Machine-learning estimates, not calculations

estimated HSE06 predicts that Pt on Si's site next to interstitial F in 3C-SiC has a binding energy (positive if they attract) (Pt_Si(0) + F_i(+1) → Pt_Si–F_i(+1)) of 0.86 eV.
ML-HSE06 predicts that substitutional Ag on the Hf site with Y on the Hf sublattice as its nearest neighbour in m-HfO2 (remark: shallow levels aren't counted) has a (-3/-4) level measured from the valence band maximum of 2.32 eV.
ML-HSE06 gives P atom at an interstitial site in charge state +1 in GaN (wurtzite) a migration barrier of 1.31 eV.